Within ML-r2SCAN with HSE06 band edges, substitutional Si on the Al site (Si(Al)) in triclinic Ga7AlO12 [P-1] (in the growth environment that most promotes this defect) (remark: further charges may be stable) is found to have a formation energy with Fermi level in mid gap of -0.11 eV.
Substitutional Cl on the O site (Cl(O)) in triclinic C32H32N2O2 [P-1] was studied in an ML model of the study of a defect (r2SCAN, against HSE06's band edges) (remark: further charges may be stable), where its defect's formation energy in mid-gap, under the growth that favours it equals 1.45 eV.
Within ML-r2SCAN with HSE06 band edges, W on Sb's site in BaTaSbO6 [P-31c] (in the growth that favours it most) (remark: further charges may be stable) is found to have a formation energy with Fermi level in mid gap of 0.03 eV.
Se on P's site in GaP [P-6m2] (in the growth that favours it most) was studied in ML-r2SCAN+rVV10 with HSE06 band edges (remark: further charges may be stable), where its formation energy with Fermi level in mid gap equals 0.50 eV.
The H interstitial (H(i)) in cubic MgSc2Te4 [Fd-3m] was studied in an ML model of the study of a defect (r2SCAN+rVV10, against HSE06's band edges) (remark: further charges may be stable), where its defect's formation energy in mid-gap, under the growth that favours it equals 1.76 eV.
V on Rh's site in Rh2O3 [Pccn] (in the growth that favours it most) was studied in ML-r2SCAN with HSE06 band edges (remark: further charges may be stable), where its formation energy with Fermi level in mid gap equals 0.81 eV.
The H interstitial (H(i)) in orthorhombic HfO2 [Pbca] (in the growth environment that most promotes this defect) was studied in ML-r2SCAN with HSE06 band edges (remark: further charges may be stable), where its formation energy with Fermi level in mid gap equals 1.13 eV.
Substitutional F on the Se site (F(Se)) in trigonal AlSiSe3 [P-31m] (in the growth environment that most promotes this defect) was studied in ML-r2SCAN+rVV10 with HSE06 band edges (remark: further charges may be stable), where its formation energy with Fermi level in mid gap equals 1.66 eV.
Within an ML model of the study of a defect (r2SCAN, against HSE06's band edges, with one trapped carrier's self-interaction removed), substitutional Sb on the Mo site (Sb(Mo)) in orthorhombic WMoO6 [Amm2] (remark: further charges may be stable) is found to have a defect's formation energy in mid-gap, under the growth that favours it of 2.03 eV.
O on N's site in GaAl2N3 [Cc] (in the growth that favours it most) was studied in ML-r2SCAN with HSE06 band edges (remark: further charges may be stable), where its formation energy with Fermi level in mid gap equals 0.30 eV.
Within ML-r2SCAN with HSE06 band edges, W on Nb's site in Li4Ta3NbO12 [R3] (in the growth that favours it most) (remark: further charges may be stable) is found to have a formation energy with Fermi level in mid gap of -1.41 eV.
The Ce interstitial (Ce(i)) in tetragonal Ag2BeSnS4 [I-4] was studied in an ML model of the study of a defect (r2SCAN, against HSE06's band edges) (remark: further charges may be stable), where its defect's formation energy in mid-gap, under the growth that favours it equals 3.36 eV.
Within ML-r2SCAN with HSE06 band edges, substitutional Se on the As site (Se(As)) in orthorhombic BaAs2S4 [Pnma] (in the growth environment that most promotes this defect) (remark: further charges may be stable) is found to have a formation energy with Fermi level in mid gap of 0.93 eV.
Within ML-r2SCAN+rVV10 with HSE06 band edges, substitutional Zr on the Nb site (Zr(Nb)) in orthorhombic K3NbSe4 [Pnma] (in the growth environment that most promotes this defect) (remark: further charges may be stable) is found to have a formation energy with Fermi level in mid gap of 0.23 eV.
Substitutional Ga on the Cd site (Ga(Cd)) in tetragonal Cd2TeSe [P-4m2] (in the growth environment that most promotes this defect) was studied in ML-r2SCAN+rVV10 with HSE06 band edges (remark: further charges may be stable), where its formation energy with Fermi level in mid gap equals -0.14 eV.
Sb on Te's site in MgCd3Te4 [Amm2] was studied in an ML model of the study of a defect (r2SCAN+rVV10, against HSE06's band edges, with one trapped carrier's self-interaction removed) (remark: further charges may be stable), where its defect's formation energy in mid-gap, under the growth that favours it equals 0.74 eV.
Within ML-r2SCAN with HSE06 band edges, Ga on In's site in InNbO4 [P2/c] (in the growth that favours it most) (remark: further charges may be stable) is found to have a formation energy with Fermi level in mid gap of 0.25 eV.
Substitutional Li on the Cd site (Li(Cd)) in cubic MgCd3S4 [P-43m] was studied in an ML model of the study of a defect (r2SCAN+rVV10, against HSE06's band edges, with one trapped carrier's self-interaction removed) (remark: further charges may be stable), where its defect's formation energy in mid-gap, under the growth that favours it equals 0.42 eV.
Within ML-r2SCAN with HSE06 band edges, Ce on Ca's site in CaHfS3 [Pnma] (in the growth that favours it most) (remark: further charges may be stable) is found to have a formation energy with Fermi level in mid gap of -0.75 eV.
Interstitial Ba in Ba2HfO4 [I4/mmm] (in the growth that favours it most) was studied in ML-r2SCAN with HSE06 band edges (remark: further charges may be stable), where its formation energy with Fermi level in mid gap equals 2.40 eV.
Within ML-r2SCAN with HSE06 band edges, substitutional Ti on the Ga site (Ti(Ga)) in tetragonal Ga2SiS [I-42d] (in the growth environment that most promotes this defect) (remark: further charges may be stable) is found to have a formation energy with Fermi level in mid gap of 2.70 eV.
Substitutional Ni on the Al site (Ni(Al)) in rhombohedral GaAlAsP [R3m] was studied in an ML model of the study of a defect (r2SCAN, against HSE06's band edges) (remark: further charges may be stable), where its defect's formation energy in mid-gap, under the growth that favours it equals 1.52 eV.
As on S's site in Tl3CrP6Rh2S21 [C2] was studied in an ML model of the study of a defect (r2SCAN, against HSE06's band edges, with one trapped carrier's self-interaction removed) (remark: further charges may be stable), where its defect's formation energy in mid-gap, under the growth that favours it equals 1.34 eV.
Within an ML model of the study of a defect (r2SCAN+rVV10, against HSE06's band edges), substitutional Sb on the Te site (Sb(Te)) in monoclinic AlTe [C2/m] (remark: further charges may be stable) is found to have a defect's formation energy in mid-gap, under the growth that favours it of 0.52 eV.